compound, space group, functional, plasma frequency [eV]
Ti4Mn2Bi6Ir3, R-3, ML-r2SCAN, 1.9
MgGeBi3SbAs2, P4/mmm, ML-r2SCAN+rVV10, 6.0
In6Ni3Ba, Pmmn, ML-r2SCAN, 3.7
Ta4GaTePd4Pt5, P-4m2, ML-r2SCAN, 3.1
Al3CuSi4Ni2Pd3, P-3m1, ML-r2SCAN, 5.4
Ru2AlGe, I4mm, ML-r2SCAN, 6.2
Sc2Pd3Nb5, Ibam, ML-r2SCAN, 2.8
MnCuP2S6, C2, ML-r2SCAN+rVV10, 1.0